Neither calculated nor measured, every value below is a machine-learned model's estimate of what the named method would find. Some random noise has been added.

The estimated DFT-HSE06 value of the interstitial detachment energy (cost of moving the added interstitial far from the cluster, all species neutral) for the defect in Si made by adding one Li atom in an interstitial position to a complex of one vacancy and three In on adjoining lattice sites is about 0.72 eV.
According to estimated DFT-HSE06, the binding energy for neutral defects (positive if bound) for vanadium at the Ge position complexed with Nb at the Si position in zinc-blende SiGe (F-43m, No. 216, chemically ordered alloy) equals 1.31 eV.
Estimated DFT-HSE06 puts the trap binding energy (last interstitial only, all species neutral, positive if trapped) for a complex of one vacancy and three In on adjoining lattice sites in diamond-cubic Ge (Fd-3m) with an interstitial O atom attached at 2.41 eV.
Turning to Al-terminated V2AlC(0001) coated with TiAl(101), with F at a dose of 1.2e15 cm^-2 at the boundary (remark: not checked against measurements), the estimated DFT-r2SCAN relaxed work of separation (cost per unit area of detaching the film, with the impurity on the more favourable face) amounts to 0.44 J m⁻².
We report the estimated DFT-HSE06 complex binding energy (positive = bound) for neutral pair from neutral constituents for the Re–B complex (Re<sub>Ge</sub>–B<sub>Ge</sub>) in zinc blende Si<sub>0.5</sub>Ge<sub>0.5</sub> (alloy with ordered site occupancy) as -0.1 eV.
We report the estimated DFT-r2SCAN interfacial segregation energy (energy at the preferred interface site, taking the semiconductor interior as zero) for the Pd (fcc)/Si(100) interface with In on a host lattice site (remark: an idealized interface) as -2.1 eV.
As for the Cd-Zr pair (Cd(Ge)–Zr(Ge)) in zinc-blende Si0.5Ge0.5 (F-43m, chemically ordered alloy), the binding energy of the complex (positive if bound) for neutral defects with estimated DFT-HSE06 comes out at 0.9 eV.
The interface segregation energy obtained with estimated DFT-r2SCAN for the Mn_i defect at the Pb/SiGe(100) interface (remark: an idealized interface) is -0.6 eV.
For a H interstitial defect complexed with the O vacancy (H$_{i}$–V$_{O}$) in tetragonal GeO$_2$, the E$_{bind}$ (neutral pair from neutral constituents, > 0 is attractive) at the estimated DFT-HSE06 level of theory is 1.4 eV.
For the interface between Rh(111) and SrHfO3(001) containing a sheet density of 9.6e14 O atoms per cm² (remark: this method failed a lab check: a work of adhesion's change between two substrates), the separation energy per unit area (after relaxation, impurity kept on the side that minimizes the energy) at the estimated r2SCAN+rVV10 level of theory is 1.02 J m⁻².
For reference, the estimated DFT-r2SCAN interface segregation energy (referenced to the dopant inside the semiconductor, negative if the best interface site attracts it) for a single N interstitial at the buried interface of Pt2Si (ThH2 type)-covered Si(111) (remark: an idealized interface) is about -0.5 eV.
Entry for the (Zrᵢ–Si_S) defect complex in 2H-MoS₂ (#194): estimated DFT-HSE06 binding energy (positive if they attract) (between neutral defects) = about 2.2 eV.
Q: What is the estimated DFT-r2SCAN segregation energy for the N_Si substitutional defect located at the Si(111)/NbO (relaxed from COD 1010410) boundary (remark: an idealized interface)? A: about -2.4 eV.
Method: estimated DFT-r2SCAN; property: relaxed separation work (lower of the values for leaving the impurity on the film or on the substrate); structure: a film of TiN(001) on Mo2C(111) with C at a dose of 7.5e14 cm^-2 at the interface (remark: not checked against measurements); value: 1.28 J m⁻².
The estimated DFT-HSE06 result for the pair binding energy (neutral pair from neutral constituents, isolated defects minus complex) of the H$_{\mathrm{O}}$–Nb$_{\mathrm{In}}$ center in bixbyite In$_{2}$O$_{3}$ is about -0.1 eV.
